Estimated by a model fitted to DFT

Task: estimate the ML-estimated r2SCAN+rVV10 result for Pm-3m LaPd3(100) on P4/mmm FeNi(101).
Answer: interfacial work of separation 3.34 J/m2

Q: What does ML-estimated r2SCAN+rVV10 give for a RbPrSe2(10-14)/RbHoS2(10-11) stack?
A: The interfacial work of separation is 0.52 J/m2.

Task: estimate the ML-estimated r2SCAN+rVV10 result for a MoSi2(110)/rhombohedral BaTiO3(11-20) stack (remark: this method failed a lab check: work of separation).
Answer: interfacial work of separation 1.33 J/m2

Q: What does ML-estimated r2SCAN+rVV10 give for a Fe3Si(111)/MnSb(10-11) stack?
A: The interfacial work of separation is 3.15 J/m2.

Task: estimate the ML-estimated r2SCAN+rVV10 result for Fd-3m MgCu2(100) on Pm-3n Nb3Ge(110).
Answer: interfacial work of separation 3.55 J/m2

Task: estimate the ML-estimated r2SCAN+rVV10 result for a TaN(10-11) (P-62m)/CrB(111) stack.
Answer: interfacial work of separation 3.48 J/m2

Q: What does ML-estimated r2SCAN+rVV10 give for a ZrMo2(100)/Fe4N(100) stack?
A: The interfacial work of separation is 4.85 J/m2.

Task: estimate the ML-estimated r2SCAN+rVV10 result for an InBi(102)/HgIn(01-12) stack.
Answer: interfacial work of separation 0.73 J/m2

Q: What does ML-estimated r2SCAN+rVV10 give for the interface between Cu(111) and AlN(11−20) (remark: this method failed its lab check)?
A: The interfacial work of separation is 1.8 J/m2.

Task: estimate the ML-estimated r2SCAN+rVV10 result for a Cd(0001)/NaBr(110) stack (remark: this method failed a lab check: work of separation).
Answer: interfacial work of separation 0.3 J/m2

Q: What does ML-estimated r2SCAN+rVV10 give for a FeAs2(001)/TiO2(101) (I4_1/amd) stack?
A: The interfacial work of separation is 0.88 J/m2.

Q: What does ML-estimated r2SCAN+rVV10 give for a Cu2CdSnS4(103)/Ca2Ta2O7(100) stack?
A: The interfacial work of separation is 0.74 J/m2.